Surrogate-model predictions

## hexagonal AuSn(0001)/chalcopyrite AgAlTe$_{2}$(101) interface
ML-predicted r2SCAN+rVV10 results
remark: this method failed a lab check: work of separation
work of separation W$_{sep}$: 1.06 J m-2

## Ni(001) on β-gallia-type Ga$_{2}$O$_{3}$(100)
ML-predicted r2SCAN+rVV10 results
remark: this method failed a lab check: a work of adhesion's change between two substrates
work of separation W$_{sep}$: 1.24 J m-2

## Pm-3m TmIn3(111) on P63/mmc InSe(0001)
ML-predicted r2SCAN+rVV10 results
remark: this method failed a lab check: work of separation
work of separation W$_{sep}$: 0.45 J m-2

## Fd-3m ZrMo2(110) on I-42d CuBSe2(101)
ML-predicted r2SCAN+rVV10 results
remark: this method failed a lab check: work of separation
work of separation W$_{sep}$: 2.97 J m-2

## perovskite KMgH$_{3}$(100)/orthorhombic PtO$_{2}$(010) interface
ML-predicted r2SCAN+rVV10 results
work of separation W$_{sep}$: 0.67 J m-2

## trigonal Sc$_{2}$C(0001)/NaCl-type NdS(100) interface
ML-predicted r2SCAN+rVV10 results
work of separation W$_{sep}$: 1.41 J m-2

## tetragonal Zr$_{5}$Te$_{4}$(100)/orthorhombic CaAg(001) interface
ML-predicted r2SCAN+rVV10 results
work of separation W$_{sep}$: 0.9 J m-2

## Nb(110) on WO$_{3}$(010)
ML-predicted r2SCAN+rVV10 results
remark: this method failed a lab check: a work of adhesion's change between two substrates
work of separation W$_{sep}$: 2.61 J m-2

## cubic Li$_{3}$Sb(100)/orthorhombic PbO(100) interface
ML-predicted r2SCAN+rVV10 results
work of separation W$_{sep}$: 0.47 J m-2

## cubic ZrRu(111)/tetragonal AlGaAs$_{2}$(100) [zincblende (110)] interface
ML-predicted r2SCAN+rVV10 results
remark: this method failed a lab check: work of separation
work of separation W$_{sep}$: 3.12 J m-2

## hexagonal Pt$_{2}$Ge(10-11)/tetragonal CuAu(101) interface
ML-predicted r2SCAN+rVV10 results
work of separation W$_{sep}$: 2.53 J m-2

## Pbcn W2C(010) on C2/m TaSb2(001)
ML-predicted r2SCAN+rVV10 results
work of separation W$_{sep}$: 4.55 J m-2

## P63/mmc V2GaC(0001) on Fm-3m Cs2PbCl6(100)
ML-predicted r2SCAN+rVV10 results
remark: this method failed a lab check: work of separation
work of separation W$_{sep}$: 0.77 J m-2

## L12 ThRh$_{3}$(110)/tetragonal SnO$_{2}$(100) interface
ML-predicted r2SCAN+rVV10 results
remark: this method failed a lab check: work of separation
work of separation W$_{sep}$: 2.87 J m-2

## chalcopyrite CuInTe$_{2}$(001)/half-Heusler YNiSb(110) interface
ML-predicted r2SCAN+rVV10 results
work of separation W$_{sep}$: 1.61 J m-2

## cubic SrHg(100)/cubic LaPt$_{2}$(111) interface
ML-predicted r2SCAN+rVV10 results
work of separation W$_{sep}$: 1.95 J m-2